The (11-1) surface of K2RuBr6 (C2/m) (from the bulk band edges) was studied in ML-r²SCAN+rVV10, where its ionization energy equals 5.91 eV.
Within ML-HSE06, a (0001) slab of SrBa2H6 (P-3m1, no. 164) (from the bulk band edges) is found to have an ionization energy of 3.88 eV.
Within ML-r²SCAN, the (110) surface of Cs3KBi4 (Cmcm) (from the bulk band edges) is found to have an ionization energy of 2.36 eV.
A (1-10) slab of Rb2Cu(V2P2O7)2·2H2O (P-1, no. 2) (from the bulk band edges) was studied in ML-r²SCAN, where its ionization energy equals 3.78 eV.
Within ML-r²SCAN, the (110) surface of Ba2InTaO6 (Fm-3m) (from the bulk band edges) is found to have an ionization energy of 6.35 eV.
A (210) slab of TiLa2O5 (Pnma, no. 62) (from the bulk band edges) was studied in ML-HSE06, where its ionization energy equals 6.76 eV.
Within ML-r²SCAN, a (010) slab of InSeO3F (P-1, no. 2) (from the bulk band edges) is found to have an ionization energy of 7.93 eV.
A (100) slab of ZnBaSrAsP (Cmc21, no. 36) (from the bulk band edges) was studied in ML-r²SCAN, where its ionization energy equals 3.49 eV.
The (102) surface of MgHg2CdTe4 (I-42m) (from the bulk band edges) was studied in ML-r²SCAN+rVV10, where its ionization energy equals 5.46 eV.
Within ML-HSE06, a (10-2) slab of H22C21SeS4N8 (P21/c, no. 14) (from the bulk band edges) is found to have an ionization energy of 5.66 eV.
Within ML-r²SCAN, a (110) slab of BiLaO4 (C2/c, no. 15) (from the bulk band edges) is found to have an ionization energy of 5.48 eV.
Within ML-HSE06, a (001) slab of Rb3SiPo3 (C2/m, no. 12) (from the bulk band edges) is found to have an ionization energy of 3.41 eV.
A (102) slab of CrKCsO4 (P21/m, no. 11) (from the bulk band edges) was studied in ML-HSE06, where its ionization energy equals 7.19 eV.
Within ML-HSE06, the (11-23) surface of GaYbF6 (R-3) (from the bulk band edges) is found to have an ionization energy of 10.71 eV.
Within ML-r²SCAN, a (110) slab of Ag3AsO4 (P4122, no. 91) (from the bulk band edges) is found to have an ionization energy of 5.65 eV.
A (701) slab of Cu8GeSi3O16 (C222, no. 21) (from the bulk band edges) was studied in ML-HSE06, where its ionization energy equals 7.66 eV.
A (1-11) slab of C34H28S2 (P-1, no. 2) (from the bulk band edges) was studied in ML-r²SCAN+rVV10, where its ionization energy equals 5.00 eV.
A (100) slab of NiPbSe3 (P2/c, no. 13) (from the bulk band edges) was studied in ML-HSE06, where its ionization energy equals 5.04 eV.
Within ML-r²SCAN+rVV10, the (001) surface of YInS3 (P21/m) (from the bulk band edges) is found to have an ionization energy of 6.78 eV.
Within ML-r²SCAN+U, a (10-17) slab of HfCoO3 (R-3, no. 148) (from the bulk band edges) is found to have an ionization energy of 6.37 eV.
A (11-1) slab of NiFeZnF6 (Cm, no. 8) (from the bulk band edges) was studied in ML-r²SCAN+U, where its ionization energy equals 5.95 eV.
A (201) slab of GaNaI4 (Pnma, no. 62) (from the bulk band edges) was studied in ML-HSE06, where its ionization energy equals 6.84 eV.
A (110) slab of BiDyBa2O6 (Fm-3m, no. 225) (from the bulk band edges) was studied in ML-r²SCAN (remark: 4f levels left out), where its ionization energy equals 6.23 eV.
Within ML-r²SCAN+rVV10, a (010) slab of Li3Rb4H6S9O2 (Pbcn, no. 60) (from the bulk band edges) is found to have an ionization energy of 4.42 eV.